At the ML-r²SCAN+rVV10 with HSE06 band edges level, Mn on F's site in Ag3MnF7 in P4/mbm (remark: further charges may be stable) shows an E(0/−) - E_VBM of 1.94 eV.
According to ML-r2SCAN meta-GGA, KTbO2 in R-3m (remark: 4f levels left out) has an estimated E_gap of 4.53 eV.